Machine-learning estimates, not calculations

1. alpha-Al2O3 in R-3c, interstitial Be next to interstitial Na: ML-predicted HSE06 hybrid DFT binding energy (positive if they attract) (Fermi level at the valence band's top) -0.59 eV
2. β-silicon nitride in P6$_{3}$/m, Mn-vacancy pair (Mn$_\text{i}$–V$_\text{Si}$): ML-estimated HSE06 hybrid DFT binding energy (positive if they attract) (between neutral defects) 7.68 eV
3. 2H-molybdenum disulphide in P6$_{3}$/mmc, Fe-Se pair (Fe$_\text{i}$–Se$_\text{S}$): surrogate HSE06 hybrid DFT binding energy (positive if they attract) (Se_S(0) + Fe_i(+2) → Se_S–Fe_i(+2)) -0.03 eV
4. 4H-silicon carbide in P6$_{3}$mc, Se-Ga pair (SeC–GaSi): surrogate HSE06 hybrid DFT binding energy (positive if they attract) (Ga_Si(-1) + Se_C(+2) → Ga_Si–Se_C(+1)) 1.38 eV
5. GaP (gallium phosphide), vacancy-Se pair (VP–SeP): ML-estimated HSE06 hybrid DFT binding energy (positive if they attract) (Fermi level at the valence band's top) -0.45 eV
6. cubic Sc2O3 in Ia-3, Y on Sc's site next to interstitial H: ML-HSE06 hybrid DFT binding energy (positive if they attract) (Y_Sc(0) + H_i(-1) → Y_Sc–H_i(-1)) 0.2 eV
7. Si (silicon), Mn-Mn pair (Mn$_\text{i}$–Mn$_\text{i}$): ML-HSE06 hybrid DFT binding energy (positive if they attract) (Mn_i(+1) + Mn_i(+1) → Mn_i–Mn_i(+2)) 0.77 eV
8. wurtzite beryllium oxide in P6$_{3}$mc, Cu-Mg pair (Cu$_\text{i}$–Mg$_\text{Be}$): ML-HSE06 hybrid DFT binding energy (positive if they attract) (between neutral defects) 0.71 eV
9. InGaZnO$_{4}$ (IGZO) in P2/m, H-Fe pair (H$_\text{i}$–Fe$_\text{i}$), an ordered alloy: ML-predicted HSE06 hybrid DFT binding energy (positive if they attract) (between neutral defects) 0.35 eV
10. wurtzite GaN in P63mc, La on Ga's site next to interstitial Cr: estimated HSE06 hybrid DFT binding energy (positive if they attract) (La_Ga(0) + Cr_i(+3) → La_Ga–Cr_i(+3)) 0.34 eV
11. CuAu-I ordered InGaAs2 in P-4m2, Nb on Ga's site next to interstitial vanadium (V, which isn't a vacancy), an ordered alloy: ML-HSE06 hybrid DFT binding energy (positive if they attract) (Nb_Ga(0) + vanadium_i(+2) → Nb_Ga–vanadium_i(+2)) 0.46 eV
12. HfZrO4 in Pc, Sr on Hf's site next to interstitial Cr, an ordered alloy: ML-HSE06 hybrid DFT binding energy (positive if they attract) (Sr_Hf(-2) + Cr_i(+4) → Sr_Hf–Cr_i(+2)) 1.96 eV